Estimates, from a fitted model

For each compound: ML-estimated band gap [eV]; ML-estimated highest zone-center phonon frequency [cm⁻¹]; ML-estimated atomic volume [Å³]; ML-estimated Debye temperature [K]
Bi2.97Gd0.03SbO7, 2.84 740 14.88 281
CdCsAsS4, 2.73 430 28.8 176
B0.1Ga0.9As, 1.40 500 21.6 352
In2Cd3Ge3O12, 3.33 800 12.32 401
Be2As1.5Sb0.5S5, 2.08 610 20.5 279
Cu2HgInSSe3, 0.75 310 23.4 206
Gd3Sc2Fe3O12, 2.20 710 12.20 486
Na3Fe1.5Ca0.5SbO6, 2.18 640 11.58 506
Mn3Ge2Te6, 0.81 270 27.6 156
CdIn4TeAs4, 0.42 220 29.0 216
SbCuPbSe2.1S0.9, 0.96 290 24.7 183
Gd3WO6Cl2.97H0.03, 3.74 810 14.91 326
CuC0.6Cl0.4SNI0.01 (#160), 3.19 2100 17.70 242
In5S8H, 2.22 860 21.7 230
Be4SO7 (#216), 8.16 1300 9.66 763
K0.75Cs0.25Cl, 8.18 150 33.5 196
Er2TlAsS7, 2.17 430 23.5 229
Ag5YSr2O6, 2.27 550 15.78 269
Ga1.41Fe0.59O3, 2.70 750 10.24 593
AsFGaNaO4, 5.18 950 11.66 468
VS1.88O0.12, 0.47 500 17.20 335
BaMn2O4, 2.04 700 12.84 401
Li2In2Si0.8Ge0.2Se6, 2.52 460 25.2 215
MnHgSiS4 (Ama2), 2.70 540 21.9 234
NaHSe0.98S0.02O4, 4.92 1800 12.88 318
Ca0.8Sr0.2TiN2, 1.67 820 13.62 502
Rb1.54Cu1.11Ti6.89O16, 2.25 930 12.48 498
PbAl2S3.8Sc0.2, 2.54 520 23.1 249
K3NdBr5.1Cl0.9, 5.15 200 35.4 153
Bi3KAs2Se10, 0.92 260 28.0 157
Zr0.1Zn0.9TeCH5N, 2.04 2900 13.12 223
AgLi3C4N4O4, 4.13 2100 12.51 302